| compound | space group | system | theory | formation energy [eV] |
|---|---|---|---|---|
| tetragonal CuBe₂AlS₄ | I4̄, #82 | neutral V(Be), Be-rich chemical potentials | ML-r2SCAN+rVV10 | 3.44 |
| BaRh2Si2 | I4/mmm | neutral Si vacancy, Si-rich | ML-DFT-r2SCAN | 3.23 |
| triclinic Ti₄V₆Ni₃As₂N₉ | P1, #1 | neutral v(N), N-rich chemical potentials | ML-DFT-r2SCAN | 1.97 |
| tetragonal Y₄Ru₃ | I4/mmm, #139 | neutral V(Ru), Ru-rich chemical potentials | ML-DFT-r2SCAN | 0.91 |
| rhombohedral Hg₃Sn₂S₂ | R3̄m, #166 | neutral V(Hg), Hg-rich chemical potentials | ML-DFT-r2SCAN | 0.37 |
| monoclinic MgW₂O₇ | P2₁/c, #14 | neutral V(Mg), Mg-rich chemical potentials | ML-DFT-r2SCAN | 10.09 |
| trigonal SrSb₄Se₄ | P3̄m1, #164 | neutral V(Se), Se-rich chemical potentials | ML-r2SCAN+rVV10 | 2.01 |
| monoclinic Ba₃NaScSe₂O₁₂ | C2/c, #15 | neutral V(O), O-rich chemical potentials | ML-DFT-r2SCAN | 0.67 |
| tetragonal YPd₅Sn | P4/mmm, #123 | neutral V(Pd), Pd-rich chemical potentials | ML-r2SCAN+rVV10 | 1.31 |
| monoclinic In₃Fe₃Sb₂Se₂S₂ | P2/m, #10 | neutral V(In), In-rich chemical potentials | ML-DFT-r2SCAN | 0.96 |
| orthorhombic MgIrGa | Pnma, #62 | neutral V(Mg), Mg-rich chemical potentials | ML-DFT-r2SCAN | 2.13 |
| orthorhombic Al₅O₆(ScO₃) | Cmc2₁, #36 | neutral V(Al), Al-rich chemical potentials | ML-DFT-r2SCAN | 12.53 |
| cubic Ag₃Li₂Si₃As₆ | I4̄3m, #217 | neutral V(Ag), Ag-rich chemical potentials | ML-DFT-r2SCAN | 0.60 |
| La2MoO5 | P4/m | neutral Mo vacancy, Mo-rich | ML-DFT-r2SCAN | 4.61 |
| LaFeCo2 | R-3m | neutral Co vacancy, Co-rich | ML-DFT-r2SCAN | 0.99 |
| HgWO4 | Cmcm | neutral W vacancy, W-rich | ML-DFT-r2SCAN | 12.73 |
| tetragonal CuNiO₂ | P4₁2₁2, #92 | neutral V(Ni), Ni-rich chemical potentials | ML-r2SCAN+U | 2.92 |
| orthorhombic MgZrN₂ | Pmc2₁, #26 | neutral V(N), N-rich chemical potentials | ML-DFT-r2SCAN | 3.97 |
| hexagonal InNb₆S₈ | P6̄, #174 | neutral V(Nb), Nb-rich chemical potentials | ML-DFT-r2SCAN | 2.52 |
| orthorhombic Pt₄CuIn₄ | Imm2, #44 | neutral V(Pt), Pt-rich chemical potentials | ML-DFT-r2SCAN | 0.83 |
| monoclinic Sb₂SiSe₅ | P2₁/c, #14 | neutral V(Se), Se-rich chemical potentials | ML-r2SCAN+rVV10 | 1.44 |
| cubic Be₄P₆N₁₂Se | I4̄3m, #217 | neutral V(Se), Se-rich chemical potentials | ML-DFT-r2SCAN | 5.15 |
| Y2CrAlC | P4/mmm | neutral C vacancy, C-rich | ML-DFT-r2SCAN | 1.64 |
| AgPtRhO4 | P2/m | neutral O vacancy, O-rich | ML-DFT-r2SCAN | 2.33 |